# Learned estimates of DFT results for known or invented materials (not calculations)

Compound & Symmetry & Functional & Remark & Estimated band gap [eV] \\
\hline
ordered PdSn0.5Si0.5 & Pmn21 & ML-HSE & - & 0.00 \\
SbTe2AsP2O13 & P21/c & ML-HSE & - & 4.68 \\
C13H9P5O2 & P-1 & ML-HSE & - & 3.73 \\
Mg11CdP4N4 & Cm & ML-HSE & - & 2.06 \\
Er2OBr3 & C2/m & ML-HSE & 4f levels left out & 1.62 \\
Ba5Tc3O15(NO3) & P63cm & ML-HSE & - & 3.52 \\
SbVO5 & C2/c & ML-HSE & - & 3.59 \\
Fe3Ga2Ge & P6/mmm & ML-HSE & - & 0.00 \\
Er(SeO3)Cl & Pnma & ML-HSE & 4f levels left out & 6.07 \\
K3Mg2MnF9 & P-3m1 & ML-HSE & - & 5.96 \\
BaCa2ZnAsP3 & C2 & ML-GW (G₀W₀@r2SCAN) & - & 1.31 \\
GdSiSe3 & P21/c & ML-HSE06+D3 & - & 2.67 \\